A fitted model's guesses for materials that may not exist (not simulated directly)

With ML-r2SCAN+rVV10 with HSE06 band edges, we obtain for the Ir(001)/TeO$_{2}$(101) (paratellurite structure) interface an electron barrier height of 2.12 eV.
Calculations on a MgSe$_{0.875}$S$_{0.125}$/Ga$_{0.3125}$In$_{0.6875}$As heterostructure on a (001) InP substrate with ML-HSE06 + SOC (remark: this method failed a lab check) yield an E$_{c}$(In$_{0.6875}$Ga$_{0.3125}$As) - E$_{c}$(MgS$_{0.125}$Se$_{0.875}$) of -1.16 eV.
With ML-r2SCAN+rVV10, we obtain for As$_{28}$Se$_{35}$S$_{37}$ glass (at.%) (remark: a learned potential made the glass) a formation energy E$_{f}$ of 0.00 eV/atom.
With ML-DFT (r2SCAN), we obtain for KZn2AsH2 (Cmcm, orthorhombic) a hole effective mass m$_{h}$* of 0.70 m_e.
With ML-r2SCAN+rVV10 with HSE06 band edges, we obtain for a TaC(100) contact to PdSe$_{2}$ monolayer (remark: this method failed a lab check) an electron barrier height of 0.77 eV.
With ML-r2SCAN with HSE06 band edges, we obtain for Gd vacancy in GdBiO3 (Pnma) (in the growth that favours it most) (remark: further charges may be stable) a defect formation energy E^f for a mid-gap Fermi level of -0.09 eV.
Calculations on Ni$_{18}$Nb$_{14}$P$_{68}$ glass (at.%) with ML-DFT (r2SCAN) (remark: a learned potential made the glass; the modulus is about 15% above a fully relaxed glass's) yield a Young modulus of 100 GPa.
With ML-DFT (r2SCAN), we obtain for triclinic calcium palladium fluoride Ca$_{2}$PdF$_{6}$ (P1) an optical dielectric constant of 2.58.